Values estimated by a neural network for known or invented materials.

With ML-r2SCAN, we obtain for a (001)-oriented PtTi2O5 surface [Pmmn, #59] an occupied surface-state energy relative to the VBM of 0.17 eV.